Estimates, from a fitted model

# ML-estimated coefficient of thermal expansion [10⁻⁶ K⁻¹]; ML-estimated total thermal conductivity [W/(m K)]
TaSN2: 8, 12.1
Co0.8Ni0.2P2.33: 8, 13.4
Fe4Si: 12, 21.8
YGeNO2: 6.4, 6.3
Sr0.91Ca0.09CO3: 23, 1.13
Al0.8Sc0.2P: 3.8, 8.9
Zr0.7Ta0.3C0.98: 7.2, 30.1
Cu0.79Zn0.21O: 8, 5.1
Cl0.75H0.25: 41, 1.31
SrFe2Si2O8: 6.9, 3.38
lead(IV) sulfide: 16, 1.46
HfZr4C5: 7.1, 30.2
VH4: 19, 18.1
trigonal Fe2N0.658C0.0655Ca0.1965 (P-31m): 15, 5.8
SSb: 20, 1.44
Tm2CuAs2: 12, 2.65
Fe3Al2Si3S12: 10, 1.97
Ga5In2Pd: 19, 39.4
NaHf2P3O12: 3.8, 3.24
Mg0.9Ni0.1Cr2O4: 5.8, 9.3
Y0.18Ir0.82: 6.3, 19.2
Mg0.93Cd0.07Te: 5.0, 3.49
Tb2B: 9, 10.9
Mn0.97Mg0.018Pb0.002Ca0.01SiO3: 10, 2.74